Surrogate-model predictions

compound	symmetry	system	functional	remark	result
4H-carborundum	-	N–Mg defect pair (N_i–Mg_Si)	surrogate HSE06 hybrid DFT	shallow levels aren't counted	(+/0) defect level below the bottom of the conduction band 2.57 eV
ZnS	F-43m	Pt migration by the interstitial mechanism, zinc-blende, charge 0	ML-estimated r2SCAN meta-GGA	-	migration barrier 0.85 eV